At the ML-HSE06 level, amorphous Si-Y-Al-Sr-O (cation ratio Si:Y:Al:Sr = 75:15:6:4) (remark: a learned potential made the glass) shows a predicted energy gap including band tails of 5.9 eV.

At the ML-r2SCAN level, a (10-10)-oriented surface of EuCuGe (P6₃/mmc) shows a surface energy γ of 1.3 J m⁻².

According to ML-r2SCAN+rVV10, the gold(001)/aluminum nitride (10−10) interface (remark: this method failed a lab check) has a separation work of 1.9 J m⁻².

At the ML-HSE06+SOC level, In0.625Al0.0625Ga0.3125As/In0.1875Al0.0625Ga0.75As on InP(001) (remark: this method failed a lab check) shows a conduction band offset of In₀.₁₈₇₅Al₀.₀₆₂₅Ga₀.₇₅As with respect to In₀.₆₂₅Al₀.₀₆₂₅Ga₀.₃₁₂₅As of 0.2 eV.

According to ML-r2SCAN, SiZn (Pm-3m) (remark: without LO-TO splitting) has a highest-frequency Γ mode without LO–TO splitting of 253 1/cm.

At the ML-r2SCAN level, SrCaW₂O₈ (I-4) shows a low-frequency dielectric constant of 10.

At the ML-r2SCAN level, a dilute Zr impurity in Hf (P6₃/mmc) shows a dissolution energy from the elemental solute of 0.1 eV.

According to ML-r2SCAN with hybrid band edges, amorphous Hf0.8Sm0.2O1.9 on 4H-SiC (remark: a learned potential made the glass; this method failed a lab check; 4f levels left out) has a conduction band offset of Hf₀.₈Sm₀.₂O₁.₉ with respect to 4H-SiC of 0.7 eV.

According to ML-r2SCAN+rVV10 with HSE06 band edges, antisite As on the In sublattice in YIn₅As₆ (Cm) (remark: further charges may be stable) has a (+/0) charge transition level above the VBM of 0.6 eV.

At the ML-r2SCAN+rVV10 level, amorphous Si-Hf-Al-O (cation ratio Si:Hf:Al = 41:35:24) (remark: a learned potential made the glass) shows a mass density (ρ) of 4.9 g cm⁻³.

At the ML-r2SCAN+rVV10 level, the nickel monoaluminide (110)/lithium tantalate (10−10) interface (remark: this method failed a lab check) shows a separation work of 1.0 J m⁻².

At the ML-r2SCAN+U and HSE06 level, BaNiF₄ (Cmc2₁) shows an electronic dielectric constant of 2.4.

At the ML-HSE06+SOC level, the zinc telluride/HgₓMg₁₋ₓSe (x = 0.25) heterojunction (substrate: Hg₀.₂₅Mg₀.₇₅Se(001)) (remark: this method failed a lab check) shows a valence band offset of ZnTe with respect to Hg₀.₂₅Mg₀.₇₅Se of 1.3 eV.

At the ML-r2SCAN level, ZnBeS2 (P41212) (at 300 K) shows a κ_lat without phonon-isotope scattering of 15 W m-1 K-1.

According to ML-r2SCAN+rVV10, LiCd2Al5Te10 (P1) has a modulus of rigidity (G) of 17 GPa.

At the ML-r2SCAN level, La₄RuAu₁₂ (Im-3m) shows a predicted band-gap energy of 0.0 eV.

At the ML-DD-r2SCANH with spin-orbit coupling level, Zn₂₄MoW₇N₃₂ (C2/m) shows a predicted band-gap energy of 3.1 eV.

According to ML-r2SCAN+rVV10 with HSE06 band edges, the rhombohedral MgPSe₃(0001)/hexagonal beryllium oxide (0001)B interface, fit 3 has a valence band offset of MgPSe₃ with respect to BeO of 1.1 eV.

According to ML-r2SCAN+rVV10 with HSE06 band edges, the ruthenium(11-20)/1L WSi₂N₄ junction (remark: this method failed a lab check) has an n-SBH of 0.6 eV.

At the ML-r2SCAN, quasi-harmonic to first order level, Fe₃P (Pm-3m) shows a r²SCAN orientation-averaged coefficient of linear thermal expansion at 300 K of 13 ppm/°C.

At the ML-r2SCAN+rVV10 with HSE06 band edges level, the cubic silicon(110)/CaSnS₃(10-14) [R-3] interface shows a valence band offset of Si with respect to CaSnS₃ of 1.8 eV.

According to ML-r2SCAN, amorphous Te-Ca-Ti-O (cation ratio Te:Ca:Ti = 67:29:4) (remark: a learned potential made the glass) has a total dielectric constant (electronic + ionic) of 17.

At the ML-r2SCAN level, a dilute Ga impurity in fcc Pd shows a dissolution energy from the elemental solute of -2.0 eV.

At the ML-r2SCAN+U level, MgO₂ (I-42d) shows a formation enthalpy of -1.8 eV/atom.

At the ML-r2SCAN level, one gold and one palladium atom with their lattice sites swapped in CaAuPd₃ (I4mm) (charge: 0) shows a close anti-site pair energy of 0.0 eV.

According to ML-HSE06+SOC, the InAs₁₋ₓSbₓ (x = 0.125)/ZnₓCd₁₋ₓTe (x = 0.5625) heterojunction (substrate: InAs₀.₅P₀.₅(001)) (remark: this method failed a lab check) has a conduction band offset of Zn₀.₅₆₂₅Cd₀.₄₃₇₅Te with respect to InAs₀.₈₇₅Sb₀.₁₂₅ of 1.3 eV.

According to ML-r2SCAN, ZrCuAu₂ (P4/mmm) has a plasma energy of 5.8 eV.

At the ML-r2SCAN level, Ca₃InB (Pm-3m) shows a plasma energy of 3.4 eV.

According to ML-r2SCAN, amorphous germanium-selenium-sulfur (3 at.% Ge, 45 at.% Se and 52 at.% S) (remark: a learned potential made the glass) has a total dielectric constant (electronic + ionic) of 5.9.

According to ML-r2SCAN+rVV10, tetragonal lanthanum copper oxysulfide (102) with a cubic potassium fluoride (100) overlayer, fit 2 (remark: this method failed a lab check) has an ideal work of separation (W_sep) of 0.5 J m⁻².

At the ML-r2SCAN+rVV10 level, amorphous Al-Ti-Pb-O (cation ratio Al:Ti:Pb = 52:28:20) (remark: a learned potential made the glass) shows a mass density (ρ) of 4.7 g cm⁻³.

At the ML-r2SCAN and HSE06 level, Ca₂InRuO₆ (C2/m) shows a low-frequency dielectric constant of 22.